{"compound": "amorphous Bi52H48 at 2.041 g/cm³", "method": "ML-r2SCAN+rVV10", "remark": "a learned potential made the glass", "elastic modulus [GPa]": 41.5}
{"compound": "melt-quenched amorphous MgO–In₂O₃ (71.8 mol% MgO, 28.2 mol% In₂O₃)", "method": "ML-r2SCAN+rVV10", "remark": "a learned potential made the glass", "elastic modulus [GPa]": 118}
{"compound": "melt-quenched amorphous Se₆₈Te₃₂", "method": "ML-r2SCAN+rVV10", "remark": "a learned potential made the glass", "elastic modulus [GPa]": 14.9}
{"compound": "melt-quenched amorphous Al₄₁H₃₂B₂₇ (mass density 2.081 g cm⁻³)", "method": "ML-r2SCAN+rVV10", "remark": "a learned potential made the glass", "elastic modulus [GPa]": 119}
{"compound": "amorphous Si33In4Se63", "method": "ML-r2SCAN+rVV10", "remark": "a learned potential made the glass", "elastic modulus [GPa]": 15.6}
{"compound": "amorphous Ge15Sb10As7Te68", "method": "ML-r2SCAN+rVV10", "remark": "a learned potential made the glass", "elastic modulus [GPa]": 20.4}
{"compound": "melt-quenched amorphous Ge₅₀Te₃₆Sn₁₁Se₃", "method": "ML-r2SCAN+rVV10", "remark": "a learned potential made the glass", "elastic modulus [GPa]": 37.8}
{"compound": "amorphous H24P17Zr28N31 at 2.404 g/cm³", "method": "ML-r2SCAN+rVV10", "remark": "a learned potential made the glass", "elastic modulus [GPa]": 134}